A fitted model's guesses for real and hypothetical materials.

[ML-r²SCAN+rVV10] TbO2Br12 (space group R-3m, no. 166): ω_p = 1.6 eV
[ML-r2SCAN] Ti2AuSi2 (space group P4/mbm, no. 127): ω_p = 2.6 eV
[ML-r2SCAN] Sc4CoPt2 (space group R-3m, no. 166): ω_p = 3.2 eV
[ML-r²SCAN+U] Ba4Cu3ReO12 (space group I4/mmm, no. 139): ω_p = 1.4 eV
[ML-r2SCAN] LaInSiAs (space group Pm, no. 6): ω_p = 3.5 eV
[ML-r2SCAN] Co2Ge (space group Pnma): ω_p = 3.1 eV
[ML-r2SCAN] ordered Hf0.75Zr0.25Ru (space group Pmmm, no. 47): ω_p = 4.5 eV
[ML-r2SCAN] SPt4Zn3 (space group R-3m, no. 166): ω_p = 4.5 eV
[ML-r2SCAN] Mg4B7F (space group P-3m1): ω_p = 4.7 eV
[ML-r2SCAN] LaScFe4B4 (space group P4/mmm, no. 123): ω_p = 2.7 eV
[ML-r2SCAN] AgSn16BIrRu (space group C222, no. 21): ω_p = 2.6 eV
[ML-r²SCAN, from the Fermi surface] TiPtB2 (space group Pnma, no. 62): mean plasma frequency = 2.3 eV